# Approximate values from a learned model for possibly hypothetical materials

Mo, dilute limit of In doping / ML-DFT (r2SCAN) / solution enthalpy referenced to the pure solute element 0.8 eV
monoclinic Gd2O(CN2)2 [C2/c], O vacancy diffusion, ion charge: -2, path: the easiest / ML-HSE06 on a learned potential's paths / migration energy barrier 1.4 eV
monoclinic VSb2O5 [C2/c], at 300 K / ML-r2SCAN+U / isotopically pure κ_ph 2.5 W/m·K
Ba3CaGeN4 [P-1] / ML-DFT (r2SCAN) / electron effective mass m* 0.6 mₑ
monoclinic Sr3Nb18Si12MoW [P2/m] / ML-DFT (r2SCAN) / bulk modulus 135 GPa
PbTi0.25Ge0.75O3/AgTaO3 on BiAl0.25Sc0.75O3(001) / an ML model of a dielectric-dependent hybrid + spin-orbit coupling (remark: this method failed a lab check) / valence band discontinuity ΔE_v (positive if higher in PbTi0.25Ge0.75O3) 0.2 eV
CaMoO3 [Pnma], neutral Ca vacancy, Ca-rich / ML-r2SCAN+U / E_f 5.5 eV
tetragonal KPdSe2 [I4/mmm] / ML-r2SCAN+rVV10 / formation enthalpy -0.7 eV/atom
rhombohedral La6TeO12 [R-3] / ML-evGW0 / predicted band gap 5.5 eV
orthorhombic AgAlS2 [Pna21], Ag/S site exchange, charge: 0 / ML-DFT (r2SCAN) / formation energy of a close antisite pair 4.0 eV
monoclinic HfH2TeO6 [Cm] / ML-DFT (r2SCAN) / bulk modulus 71 GPa
trigonal Ca4Al7InSe16 [P-3m1] / ML-r2SCAN+rVV10 / electron effective mass m* 0.3 mₑ
ZrPt3/ZnO(0001) Schottky junction / ML-r2SCAN with HSE06 band edges (remark: this method failed a lab check) / n-SBH -0.5 eV
orthorhombic Sc6Si7OsPt6 [Imm2] / ML-DFT (r2SCAN) / plasma energy ħω_p 2.2 eV
monolayer GaTe on NiAl(110) / ML-r2SCAN+rVV10 with HSE06 band edges (remark: this method failed a lab check) / n-SBH 0.6 eV
cubic LiPd3 [Pm-3m], (111) surface plane / ML-DFT-LDA / work function Φ 4.9 eV